Output of a DFT surrogate for materials that may not exist (not simulated directly).

We ran an ML model of the study of a defect (r2SCAN, against HSE06's band edges) on a H_i center in B2Si2O7 (Fd-3m) (remark: further charges may be stable) and found that its E_form (mid-gap Fermi level, growth conditions favoring the defect) is 2.3 eV.
We ran an ML model of the study of a defect (r2SCAN, against HSE06's band edges) on a H_i center in Bi2Si4O11 (P1) (remark: further charges may be stable) and found that its E_form (mid-gap Fermi level, growth conditions favoring the defect) is 0.7 eV.
When a Zr_Sc center in ordered Sc0.75Al0.25N (P6_3mc) is calculated with an ML model of the study of a defect (r2SCAN, against HSE06's band edges, with one trapped carrier's self-interaction removed) (remark: further charges may be stable), the E_form (mid-gap Fermi level, growth conditions favoring the defect) is -0.8 eV.
When a Cu_Ti center in Sn4Cd8TiGe3P16 (I-4) is calculated with an ML model of the study of a defect (r2SCAN, against HSE06's band edges) (remark: further charges may be stable), the E_form (mid-gap Fermi level, growth conditions favoring the defect) is 1.4 eV.
When a Co_Hf center in HfMgN2 (I4_1/amd) is calculated with an ML model of the study of a defect (r2SCAN, against HSE06's band edges) (remark: further charges may be stable), the E_form (mid-gap Fermi level, growth conditions favoring the defect) is 3.2 eV.
When a Pt_Hf center in Hf2SnO6 (C2/c) (under the most favorable growth conditions for the defect) is calculated with ML-r2SCAN with HSE06 band edges (remark: further charges may be stable), the midgap formation energy is 1.6 eV.
We ran ML-r2SCAN+rVV10 with HSE06 band edges on a Co_i center in cobalt metaborate (CoB2O4) (P2_1/c) (under the most favorable growth conditions for the defect) (remark: further charges may be stable) and found that its midgap formation energy is 3.9 eV.
When Co on Ge's site in GeO2 (P21/c) (in the growth that favours it most) is calculated with ML-r2SCAN+rVV10 with HSE06 band edges (remark: further charges may be stable), the midgap formation energy is 1.6 eV.
We ran an ML model of the study of a defect (r2SCAN+rVV10, against HSE06's band edges) on a Hf_i center in Ag3SbSe2S2 (C2) (remark: further charges may be stable) and found that its E_form (mid-gap Fermi level, growth conditions favoring the defect) is 3.5 eV.
We ran ML-r2SCAN with HSE06 band edges on an In_i center in RuAsP (Pmn2_1) (under the most favorable growth conditions for the defect) (remark: further charges may be stable) and found that its midgap formation energy is 5.2 eV.
We ran an ML model of the study of a defect (r2SCAN, against HSE06's band edges) on interstitial N in La3InO6 (Cmc21) (remark: further charges may be stable) and found that its E_form (mid-gap Fermi level, growth conditions favoring the defect) is 4.2 eV.
When a Zr_i center in barium zirconate (BaZrO3) (P4mm) (under the most favorable growth conditions for the defect) is calculated with ML-r2SCAN with HSE06 band edges (remark: further charges may be stable), the midgap formation energy is 0.7 eV.
When Zn on Ga's site in Ga3Cu3Hg6Te14Se (P1) is calculated with an ML model of the study of a defect (r2SCAN, against HSE06's band edges) (remark: further charges may be stable), the E_form (mid-gap Fermi level, growth conditions favoring the defect) is 0.3 eV.
When a Be_Ba center in BeBaSe2 (I-42d) (under the most favorable growth conditions for the defect) is calculated with ML-r2SCAN with HSE06 band edges (remark: further charges may be stable), the midgap formation energy is 1.7 eV.
When Cu on Ge's site in BaCu2GeS4 (P3121) (in the growth that favours it most) is calculated with ML-r2SCAN with HSE06 band edges (remark: further charges may be stable), the midgap formation energy is 0.7 eV.
We ran an ML model of the study of a defect (r2SCAN+rVV10, against HSE06's band edges) on an Ag_i center in SnPbTe2 (P4/mmm) (remark: further charges may be stable) and found that its E_form (mid-gap Fermi level, growth conditions favoring the defect) is 1.1 eV.
We ran ML-r2SCAN with HSE06 band edges on a P_i center in indium phosphide (InP) (F-43m) (under the most favorable growth conditions for the defect) (remark: further charges may be stable) and found that its midgap formation energy is 2.9 eV.
When an As_i center in ordered Sb2Se2.625S0.375 (P-1) is calculated with an ML model of the study of a defect (r2SCAN+rVV10, against HSE06's band edges) (remark: further charges may be stable), the E_form (mid-gap Fermi level, growth conditions favoring the defect) is 1.1 eV.
We ran ML-r2SCAN with HSE06 band edges on a Vac_Ni center in NiAgAsS3 (P2_12_12_1) (under the most favorable growth conditions for the defect) (remark: further charges may be stable) and found that its midgap formation energy is 1.1 eV.
When a Mg_Al center in YAG (Y3Al5O12) (Ia-3d) (under the most favorable growth conditions for the defect) is calculated with ML-r2SCAN with HSE06 band edges (remark: further charges may be stable), the midgap formation energy is -0.1 eV.
When a Si_B center in lithium orthothioborate (Li3BS3) (Pnma) (under the most favorable growth conditions for the defect) is calculated with ML-r2SCAN with HSE06 band edges (remark: further charges may be stable), the midgap formation energy is 1.8 eV.
We ran ML-r2SCAN with HSE06 band edges on a N_O center in magnesium titanate (MgTiO3) (R-3) (under the most favorable growth conditions for the defect) (remark: further charges may be stable) and found that its midgap formation energy is 2.2 eV.
When a N_O center in AlBi3O6 (R-3) (under the most favorable growth conditions for the defect) is calculated with ML-r2SCAN with HSE06 band edges (remark: further charges may be stable), the midgap formation energy is 2.7 eV.
When a Ni_Cu center in lisiguangite (PtCuBiS3) (under the most favorable growth conditions for the defect) is calculated with ML-r2SCAN with HSE06 band edges (remark: further charges may be stable), the midgap formation energy is 0.3 eV.